## Si24C76 glass (at.%, 2.627 g/cc)
ML-r2SCAN+rVV10 results
remark: a learned potential made the glass
formation energy: 0.53 eV/atom

## Zn4SbAsI2 (I-42m)
ML-r2SCAN+rVV10 results
estimated band gap: 1.47 eV

## LaI2 homobilayer
ML-r2SCAN+rVV10 results
remark: this method failed a lab check
work of separation: 0.211 J/m²

## GdYAl(210) surface (Pnma)
ML-r2SCAN results
work function: 3.47 eV